Estimates, from a fitted model

Columns: ML-estimated fundamental gap [eV]; ML-estimated Young's modulus [GPa]; ML-estimated volume per atom [Å³]; ML-estimated bulk modulus K [gigapascals]; ML-estimated melting point [K]
TlB7Se11 is 2.2 31 21.6 23.5 842
BaIn2Ge0.2Si0.8S6 is 3.1 51 24.4 38.9 1305
Tb3Nb3Zn2O14 is 3.7 170 12.45 147 1764
P0.98Bi0.02 is 0.46 53 20.2 26.2 866
Nd1.92Cu0.08S2.95 is 2.4 90 23.1 81 1912
Ba0.16Pb0.84S is 1.2 65 27.1 46.8 1300
Zn5.43GaSn0.57O8 is 3.0 140 11.77 148 1838
GaN0.95S0.05 is 3.2 270 11.73 193 2257
Cu1.93Ni0.07O is 2.3 27 12.73 115 1486
ZrSnO4 (Pbcn) is 4.8 230 11.94 193 2253
Tl2FeS15 is 1.8 22 25.4 16.2 557
CdCu1.77Ag0.23GeS4 is 2.0 73 20.2 75 1214
Sr3AsN is 1.2 90 26.0 55 1689
Te4C is 0.76 28 29.0 25.5 673
Cd0.9Hg0.1Te is 1.1 38 33.4 40.6 1231
AgI0.79Cl0.21 is 2.5 16 31.0 27.0 704